Estimates, from a fitted model

# ML-estimated Young's modulus [GPa]
Cr0.17Nb0.7584Ta0.0316V0.04O | 268
Ti0.2Zr0.8B2 | 523
Ti0.22Mo0.78C | 489
AlTi2N0.6C0.4 | 291
LaCrO2.92N0.08 | 244
Cd1 Ge2 Tb2 | 129
Ta1.7Nb0.3C0.985 (space group No. 164) | 345
S7 Sm2 Ti2 | 97
Fe3 In1 O1 (space group No. 221) | 177
Ge0.5Si0.5C1.017B0.015 | 379
CeAlSi0.75Ge0.25 | 134
Mn1 Ni2 Si1 | 131
Ta2CoC | 292
ScF2 | 106
B2 Co2 P1 | 306
SrAg2.91Si1.09 | 78